{"compound": "a-HfO2 with a largely disordered CuHf overlayer, with 2 O/nm² at the interface", "method": "ML-DFT (r2SCAN)", "remark": "a learned potential made the glass", "W_sep (unrelaxed) [J m-2]": 3.92}
{"compound": "largely disordered VMn on amorphous Al2O3 with 7 O/nm² between them", "method": "ML-DFT (r2SCAN)", "remark": "a learned potential made the glass; this method failed a lab check", "metal gate effective work function [eV]": 4.71}
{"compound": "cubic AlSb(110)/cubic BaTe(100) heterojunction, fit 2", "method": "ML-r²SCAN+rVV10 with HSE06 band edges", "band offset VBM(AlSb) − VBM(BaTe) [eV]": 0.70}
{"compound": "fcc Pd(100) deposited on palmierite-type Ba3V2O8(0001), fit 3", "method": "ML-r²SCAN+rVV10", "remark": "this method failed a lab check", "separation work [J m-2]": 0.74}
{"compound": "amorphous 47.1In2O3–52.9TeO2 (mol%)", "method": "ML-r²SCAN+rVV10", "remark": "a learned potential made the glass", "mass density [g/cm3]": 6.32}
{"compound": "Ti5IrZn2", "space_group": "C2/m", "method": "ML-DFT (r2SCAN)", "formation enthalpy [eV per atom]": -0.37}
{"compound": "a-ZrO2 with a crystalline WMoC2 overlayer", "method": "ML-DFT (r2SCAN)", "remark": "a learned potential made the glass; this method failed a lab check", "metal gate effective work function [eV]": 4.20}
{"compound": "Ca2MgO3", "space_group": "P-3m1", "system": "Zn on O's site", "method": "ML-r²SCAN with HSE06 band edges", "remark": "further charges may be stable", "donor level (0/+1) above Ev [eV]": 3.75}
{"compound": "amorphous Si54N30H16 at 2.370 g/cm³", "method": "ML-r²SCAN+rVV10", "remark": "a learned potential made the glass", "tensile modulus [GPa]": 129}
{"compound": "BaCaSn2GeB2S9", "space_group": "P2_1/c", "method": "ML-DFT (r2SCAN)", "low-frequency dielectric constant": 17.0}
{"compound": "BaCaAu3", "space_group": "Cmcm", "method": "ML-DFT (r2SCAN)", "plasma energy [eV]": 3.55}
{"compound": "a-Ge59Te33S8", "method": "ML-r²SCAN+D3", "remark": "a learned potential made the glass", "predicted E_gap (excl. tail states) [eV]": 1.07}
{"compound": "β-Al0.25In0.25Ga1.5O3/β-Al1.5Ga0.5O3 on β-Al0.75In0.25GaO3(001)", "method": "an ML model of a dielectric-dependent hybrid+SOC", "remark": "this method failed a lab check", "band offset CBM(β-Al1.5Ga0.5O3) − CBM(β-Al0.25In0.25Ga1.5O3) [eV]": 1.25}
{"compound": "interface between V3Pd and AlGaN2(000-1)", "method": "ML-DFT (r2SCAN)", "interfacial energy γ [J m-2]": 0.49}
{"compound": "LaSc2CuO6", "space_group": "Pmmm", "method": "ML-PBEsol+U", "high-frequency dielectric constant": 7.58}
{"compound": "a-Ge21Si16Te50Se13", "method": "an ML model of a learned potential", "mass density [g/cm3]": 4.56}